Estimates, from a fitted model

For each compound: ML-estimated volume per atom [Å³]; ML-estimated highest phonon frequency [cm⁻¹]; ML-estimated formation enthalpy [eV/atom]
NaCa8Al2In3Pd4: 26 275 -0.61
RhBi2Ca: 25 198 -0.57
K2MgB4H20O4: 9.8 2900 -0.68
KScAl2Cr2O11: 14.0 1012 -2.55
Mn2MoP12: 14.6 526 -0.36
LaAl0.6Cu2.4: 18.5 276 -0.28
B9SF8: 12.8 1556 -1.78
BaTi(PO4)2: 13.8 1194 -2.99
C5H10I4Se2: 17.2 2960 0.00
BaLi2C2O4: 12.8 1484 -2.01
Ag0.1Li0.9F: 9.3 494 -2.95
PdP3: 17.0 483 -0.33
Rb3NaFeCl6: 28 266 -1.93
Fm-3m Ca19In8O7: 23 298 -1.57
Rb4Re6S13: 23 453 -0.80
Rb4Nb6Te3O24: 15.9 944 -2.32